Properties predicted by machine learning (not simulated directly).

ML-r2SCAN meta-GGA gives the neutral V_N defect in Ac2Mn8Fe9CuN22 (space group P1) a vacancy-induced change in total magnetic moment of 0.478 μ_B.
ML-r2SCAN meta-GGA predicts that the neutral V_N defect in Ti9BiMoN10 (space group Imm2) has a vacancy-induced change in total magnetic moment of 0.005 μ_B.
ML-r2SCAN+rVV10 gives the neutral V_Se defect in Ga3PTe2Se (space group Cm) a vacancy-induced change in total magnetic moment of -0.002 μ_B.
ML-r2SCAN meta-GGA gives the neutral V_O defect in Ho6IrO12 (space group R-3) (remark: 4f moments left out) a vacancy-induced change in total magnetic moment of 0.755 μ_B.
ML-r2SCAN meta-GGA gives the neutral V_N defect in SrMg3GeN4 (space group P4_2/m) a vacancy-induced change in total magnetic moment of 1.019 μ_B.
ML-r2SCAN meta-GGA gives the neutral V_C defect in Ca3Nb4C5 (space group P-1) a vacancy-induced change in total magnetic moment of 0.005 μ_B.
ML-r2SCAN meta-GGA predicts that the neutral V_Hf defect in MgHf7Pt8Ge8 (space group F-43m) has a vacancy-induced change in total magnetic moment of -0.003 μ_B.
ML-r2SCAN meta-GGA predicts that the neutral V_O defect in RbPbAsO4 (space group P2_1/m) has a vacancy-induced change in total magnetic moment of -0.001 μ_B.